Learned estimates of DFT results for real and hypothetical materials (not calculations).

When Fd-3m ZrW2(111) on Pca21 HfO2(210) is calculated with ML-r2SCAN+rVV10 (remark: this method failed a lab check), the W_sep is 2.62 J/m2.
We ran ML-r2SCAN+rVV10 on the PtGe2(101)/ZnSi(100) [P2_13] interface (remark: this method failed a lab check) and found that its W_sep is 1.79 J/m2.
We ran ML-r2SCAN+rVV10 on Immm Sr2PdO3(001) on P63/mmc SrIn2P2(0001), fit 2 (remark: this method failed a lab check) and found that its W_sep is 0.96 J/m2.
When the SrTiO3(100)/Sr3P4(110) interface is calculated with ML-r2SCAN+rVV10 (remark: this method failed a lab check), the W_sep is 1.11 J/m2.
When the VN(100)/NiSi(011) interface, coincidence cell 3 is calculated with ML-r2SCAN+rVV10 (remark: this method failed a lab check), the W_sep is 1.83 J/m2.
We ran ML-r2SCAN+rVV10 on the SiS2(110)/SnInO2(11-20) [R-3m] interface (remark: this method failed a lab check) and found that its W_sep is 0.29 J/m2.
When the PtSn(10-10)/Cu2ZnGeSe4(103) interface, coincidence cell 2 is calculated with ML-r2SCAN+rVV10 (remark: this method failed a lab check), the W_sep is 1.06 J/m2.
We ran ML-r2SCAN+rVV10 on the Na(110)/ZrAl3(001) interface (remark: this method failed a lab check) and found that its W_sep is 1.11 J/m2.